Learned estimates of DFT results for possibly hypothetical materials

ML-r2SCAN run on La2CuN2 (space group I4/mmm) finished: transverse sound speed = 2.91 km/s
ML-r2SCAN+rVV10 run on C3H3CsCl2O3S (space group No. 14) finished: transverse sound speed = 1.54 km/s
ML-r2SCAN+U run on W2FeGdLa2O12 (space group No. 163) finished: transverse sound speed = 2.74 km/s
ML-r2SCAN run on AlTeRhZn (space group No. 216) finished: transverse sound speed = 1.81 km/s
ML-r2SCAN run on SnGaLaGe (space group No. 47) finished: transverse sound speed = 2.32 km/s
ML-r2SCAN+rVV10 run on W2SnZrN6 (space group No. 123) finished: transverse sound speed = 3.27 km/s
ML-r2SCAN run on Ga2IrBa2 (space group No. 166) finished: transverse sound speed = 1.24 km/s
ML-r2SCAN+rVV10 run on In2BiRh2Se3 (space group P-31m) finished: transverse sound speed = 1.75 km/s
ML-r2SCAN+U run on CoAl(BO3)2 (space group R-3) finished: transverse sound speed = 5.98 km/s
ML-r2SCAN run on In3MnCa3Si2 (space group No. 189) finished: transverse sound speed = 2.92 km/s
ML-r2SCAN run on Hf8U7PaSb8P8 (space group P63/mmc) finished: transverse sound speed = 2.36 km/s
ML-r2SCAN run on YScGe4Co2 (space group No. 66) finished: transverse sound speed = 2.73 km/s